Properties predicted by machine learning for known or invented materials:

[ML-r2SCAN] Mg/AlN(000-1) interface: interface energy = 1.32 J/m²
[ML-r2SCAN] NbAu2/3C-SiC(110) interface: interface energy = 2.25 J/m²
[ML-r2SCAN] BeCo/GaP(100) interface: interface energy = 0.81 J/m²
[ML-r2SCAN] Ca2N on CdZnTe2(001): interface energy = -1.49 J/m²
[ML-r2SCAN] Al/diamond(111) interface: interface energy = 2.73 J/m²
[ML-r2SCAN] PdGa/diamond(110) interface: interface energy = 4.47 J/m²
[ML-r2SCAN] CuGa2 on GaN(000-1): interface energy = 1.00 J/m²
[ML-r2SCAN] Ru2P/H-terminated diamond(111) interface: interface energy = 0.44 J/m²
[ML-r2SCAN] ZrC/BAs(001) interface: interface energy = 0.66 J/m²
[ML-r2SCAN] Hf2Ga on α-Ga2O3(0001): interface energy = -3.60 J/m²
[ML-r2SCAN] Y2C/Ge(111) interface: interface energy = -1.01 J/m²
[ML-r2SCAN] ZrB12/BP(001) interface: interface energy = 1.75 J/m²